Estimates, from a fitted model

For each compound: ML-estimated modulus of compression [GPa]; ML-estimated volume per atom [Å³]
Zn2CdLiF7 (Fd-3m) is 80 11.7
InSc6O4 is 130 14.4
BaSc2As4O14 (P-1) is 63 14.3
O4PTl3 is 20 19.2
Mo3Ge7 is 160 15.5
Hf4La2P6C is 110 19.8
Se12Tb is 21 27
Fe3CoO5 is 180 10.3
In6As (R-3m) is 40 27
NaNi1.35Sn0.65O4 is 110 11.2
Fe3Zr3As4 is 130 16.1
InTeBrO3 is 31 18.3
ZrP0.16S1.84 (P-3m1) is 45 22
Ti0.53V0.47 is 120 15.7
YGe6 is 76 20
Mo0.92Pt0.08 is 280 15.5
TiGe is 130 16.1
Be2Ba2As2O is 57 21
K5Bi4 is 17 41
V3Ga2N0.9C0.1 is 190 12.3
BaCS3 is 26 24
RbEuSi2O6 is 61 15.0
Bi2EuTe2H4 is 24 22
PtLi2Cl6 is 23 21